# Predictions of a model fitted to DFT for real and hypothetical materials (not calculations)

Task: estimate the ML-r²SCAN result for crystalline TaC on amorphous Al2O3 (remark: a learned potential made the glass).
Answer: unrelaxed work of separation 1.45 J/m²

Q: What does ML-r²SCAN give for crystalline IrNi on amorphous HfO2 (remark: a learned potential made the glass)?
A: The unrelaxed work of separation is 1.56 J/m².

Q: What does ML-r²SCAN give for crystalline NiW on amorphous HfO2 with 4.5 O/nm² between them (remark: a learned potential made the glass)?
A: The unrelaxed work of separation is 2.95 J/m².

Q: What does ML-r²SCAN give for a film of Ba₃Ta on amorphous HfO₂ (remark: a learned potential made the glass)?
A: The unrelaxed work of separation is 2.51 J/m².

Task: estimate the ML-r²SCAN result for Y3La on amorphous ZrO2 (remark: a learned potential made the glass).
Answer: unrelaxed work of separation 4.52 J/m²

Q: What does ML-r²SCAN give for a film of crystalline YZrN₂ on amorphous ZrO₂, with 2 interfacial O atoms per nm² (remark: a learned potential made the glass)?
A: The unrelaxed work of separation is 4.31 J/m².

Task: estimate the ML-r²SCAN result for a film of Nb₃In on amorphous SiO₂ (remark: a learned potential made the glass).
Answer: unrelaxed work of separation 0.65 J/m²

Q: What does ML-r²SCAN give for a film of Cu₃Tc on amorphous Al₂O₃ (remark: a learned potential made the glass)?
A: The unrelaxed work of separation is 1.12 J/m².

Q: What does ML-r²SCAN give for Hf3Mn on amorphous ZrO2 (remark: a learned potential made the glass)?
A: The unrelaxed work of separation is 4.28 J/m².

Task: estimate the ML-r²SCAN result for a film of OsTa on amorphous HfSiO₄ (remark: a learned potential made the glass).
Answer: unrelaxed work of separation 2.22 J/m²

Q: What does ML-r²SCAN give for a film of AlCr on amorphous ZrO₂ (remark: a learned potential made the glass)?
A: The unrelaxed work of separation is 2.15 J/m².

Task: estimate the ML-r²SCAN result for a film of Ca₃Ir on amorphous Al₂O₃, with 2 interfacial O atoms per nm² (remark: a learned potential made the glass).
Answer: unrelaxed work of separation 2.60 J/m²

Task: estimate the ML-r²SCAN result for a film of crystalline Os₃Ni on amorphous Al₂O₃ (remark: a learned potential made the glass).
Answer: unrelaxed work of separation 1.39 J/m²

Task: estimate the ML-r²SCAN result for a film of AgPb on amorphous ZrO₂ (remark: a learned potential made the glass).
Answer: unrelaxed work of separation 0.24 J/m²

Q: What does ML-r²SCAN give for a film of Pt₃V on amorphous HfO₂ (remark: a learned potential made the glass)?
A: The unrelaxed work of separation is 2.11 J/m².

Task: estimate the ML-r²SCAN result for a film of crystalline Ta₃Hf on amorphous HfSiO₄ (remark: a learned potential made the glass).
Answer: unrelaxed work of separation 2.61 J/m²

Task: estimate the ML-r²SCAN result for a film of crystalline Cr₃Hf on amorphous ZrO₂ (remark: a learned potential made the glass).
Answer: unrelaxed work of separation 4.21 J/m²

Q: What does ML-r²SCAN give for a film of largely disordered CdZr on amorphous HfSiO₄, with 2 interfacial O atoms per nm² (remark: a learned potential made the glass)?
A: The unrelaxed work of separation is 2.25 J/m².

Q: What does ML-r²SCAN give for a film of Rh₃Al on amorphous Al₂O₃ (remark: a learned potential made the glass)?
A: The unrelaxed work of separation is 1.68 J/m².

Task: estimate the ML-r²SCAN result for crystalline HfV on amorphous HfSiO4 (remark: a learned potential made the glass).
Answer: unrelaxed work of separation 3.11 J/m²

Q: What does ML-r²SCAN give for a film of NiTa on amorphous Al₂O₃, with 2 interfacial O atoms per nm² (remark: a learned potential made the glass)?
A: The unrelaxed work of separation is 2.52 J/m².

Task: estimate the ML-r²SCAN result for a film of crystalline Hf₃AlC₄ on amorphous SiO₂ (remark: a learned potential made the glass).
Answer: unrelaxed work of separation 2.26 J/m²

Q: What does ML-r²SCAN give for a film of PbTi on amorphous ZrO₂, with 4.5 interfacial O atoms per nm² (remark: a learned potential made the glass)?
A: The unrelaxed work of separation is 3.24 J/m².

Q: What does ML-r²SCAN give for a film of HfSr on amorphous SiO₂ (remark: a learned potential made the glass)?
A: The unrelaxed work of separation is 2.74 J/m².

Q: What does ML-r²SCAN give for a film of W₃Rh on amorphous ZrO₂, with 7 interfacial O atoms per nm² (remark: a learned potential made the glass)?
A: The unrelaxed work of separation is 2.57 J/m².

Q: What does ML-r²SCAN give for a film of crystalline MoTcN₂ on amorphous ZrO₂ (remark: a learned potential made the glass)?
A: The unrelaxed work of separation is 2.37 J/m².

Task: estimate the ML-r²SCAN result for a film of NbZn on amorphous Al₂O₃ (remark: a learned potential made the glass).
Answer: unrelaxed work of separation 1.12 J/m²

Task: estimate the ML-r²SCAN result for a film of largely disordered TiZr on amorphous ZrO₂, with 2 interfacial O atoms per nm² (remark: a learned potential made the glass).
Answer: unrelaxed work of separation 4.55 J/m²

Task: estimate the ML-r²SCAN result for a film of largely disordered TiZr on amorphous ZrO₂ (remark: a learned potential made the glass).
Answer: unrelaxed work of separation 4.76 J/m²

Task: estimate the ML-r²SCAN result for a film of Y₃Ru on amorphous ZrO₂ (remark: a learned potential made the glass).
Answer: unrelaxed work of separation 4.08 J/m²

Q: What does ML-r²SCAN give for a film of Pd on amorphous Al₂O₃ (remark: a learned potential made the glass)?
A: The unrelaxed work of separation is 1.03 J/m².

Task: estimate the ML-r²SCAN result for largely disordered LuY on amorphous ZrO2 with 4.5 O/nm² between them (remark: a learned potential made the glass).
Answer: unrelaxed work of separation 5.23 J/m²